Surrogate-model predictions

[ML-estimated r2SCAN+rVV10] P-3m1 ZrTe2(0001) on Pm-3n V3Sb(100): separation work = 1.54 J m⁻²
[ML-estimated r2SCAN+rVV10] zinc chromite (100) (Fd-3m)/bismuth oxytelluride (103) (I4/mmm): separation work = 1.46 J m⁻²
[ML-estimated r2SCAN+rVV10] yttrium monosilicide (001) (Cmcm)/tantalum dioxide (110) (P42/mnm): separation work = 1.86 J m⁻²
[ML-estimated r2SCAN+rVV10] erbium antimonide (100) (Fm-3m)/niobium monoxide (100) (Pm-3m): separation work = 2.83 J m⁻²
[ML-estimated r2SCAN+rVV10] hafnium digermanide (010) (Cmcm)/silver(III) oxide (010) (Fdd2) (remark: this method failed a lab check: work of separation): separation work = 9.25 J m⁻²
[ML-estimated r2SCAN+rVV10] Fm-3m ScB12(110) on Im-3m Na(111): separation work = 1.71 J m⁻²
[ML-estimated r2SCAN+rVV10] Ba2BiSbO6 (0001) (R-3)/gallium antimonide (110) (F-43m): separation work = 0.46 J m⁻²
[ML-estimated r2SCAN+rVV10] KErS2 (10-14) (R-3m)/thorium dioxide (110) (Fm-3m): separation work = 1.08 J m⁻²
[ML-estimated r2SCAN+rVV10] tungsten mononitride (10-10) (P-6m2)/MnIr (101) (P4/mmm): separation work = 3.02 J m⁻²
[ML-estimated r2SCAN+rVV10] BaAgP (0001) (P63/mmc)/lithium arsenide (10-10) (P63/mmc): separation work = 0.95 J m⁻²
[ML-estimated r2SCAN+rVV10] tantalum diantimonide (20-1) (C2/m)/tetrapalladium sulfide (110) (P-421c): separation work = 2.85 J m⁻²
[ML-estimated r2SCAN+rVV10] silica (100) (P41212)/manganese telluride (10-10) (P63/mmc): separation work = 1.85 J m⁻²
[ML-estimated r2SCAN+rVV10] iron (110) (Im-3m)/barium hydride (001) (Pnma) (remark: this method failed a lab check: work of separation): separation work = 1.2 J m⁻²
[ML-estimated r2SCAN+rVV10] lead titanate (210) (P4mm)/indium monosulfide (010) (Pnnm): separation work = 1.12 J m⁻²
[ML-estimated r2SCAN+rVV10] Ta3B2 (111) (P4/mbm)/silver indium sulfide (110) (I-42d) (remark: this method failed a lab check: work of separation): separation work = 2.84 J m⁻²
[ML-estimated r2SCAN+rVV10] Cr5B3 (101) (I4/mcm)/lead (100) (Fm-3m): separation work = 2.32 J m⁻²
[ML-estimated r2SCAN+rVV10] Fm-3m Al(100) on P4/mmm MnPd(101): separation work = 3.3 J m⁻²
[ML-estimated r2SCAN+rVV10] Im-3m Ta(100) on I4/mmm Y2BiO2(001): separation work = 2.9 J m⁻²
[ML-estimated r2SCAN+rVV10] Im-3m Ra(110) on P4/mbm Ta3B2(110): separation work = 2.01 J m⁻²
[ML-estimated r2SCAN+rVV10] chromium aluminum carbide (0001) (P63/mmc)/indium (110) (I4/mmm): separation work = 3.02 J m⁻²
[ML-estimated r2SCAN+rVV10] BaZrN2 (001) (P4/nmm)/barium zincate (01-12) (P3121): separation work = 0.82 J m⁻²
[ML-estimated r2SCAN+rVV10] hafnium (0001) (P63/mmc)/Ca3Ti2O7 (100) (Cmc21) (remark: this method failed a lab check: work of separation): separation work = 1.97 J m⁻²
[ML-estimated r2SCAN+rVV10] tungsten (100) (Im-3m)/titanium carbide (100) (Fm-3m): separation work = 6.16 J m⁻²
[ML-estimated r2SCAN+rVV10] tin dioxide (100) (P42/mnm)/zirconium disulfide (0001) (P-3m1): separation work = 0.28 J m⁻²
[ML-estimated r2SCAN+rVV10] titanium disilicide (010) (Cmcm)/barium hexafluoronickelate(IV) (10-10) (R-3m) (remark: this method failed a lab check: work of separation): separation work = 3.44 J m⁻²
[ML-estimated r2SCAN+rVV10] yttrium orthoaluminate (001) (orthorhombic perovskite structure) covered by iron (110) (remark: this method failed a lab check: a work of adhesion's change between two substrates): ideal work of separation (W_sep) = 1.78 J m⁻²
[ML-estimated r2SCAN+rVV10] nickel germanide (210) (MnP structure) covered by molybdenum (110) (remark: this method has passed no lab check, and failed one on pairs that react): ideal work of separation (W_sep) = 3.47 J m⁻²
[ML-estimated r2SCAN+rVV10] hafnium dihydride (101) (I4/mmm)/barium magnesium tungstate (100) (Fm-3m) (remark: this method failed a lab check: work of separation): separation work = 1.98 J m⁻²
[ML-estimated r2SCAN+rVV10] bismuth oxide (−101) (bismite structure) covered by ruthenium (0001) (remark: this method failed a lab check: a work of adhesion's change between two substrates): ideal work of separation (W_sep) = 1.4 J m⁻²
[ML-estimated r2SCAN+rVV10] I-43d Cu15Si4(110) on P4/mbm Hf3Ge2(111): separation work = 3.68 J m⁻²
[ML-estimated r2SCAN+rVV10] Ni(001) on TiSi2(001) (C49 structure) (remark: this method has passed no lab check, and failed one on pairs that react): ideal work of separation (W_sep) = 4.49 J m⁻²
[ML-estimated r2SCAN+rVV10] VIr3 (100) (Pm-3m)/BaNb7O9 (001) (P4/mmm): separation work = 2.07 J m⁻²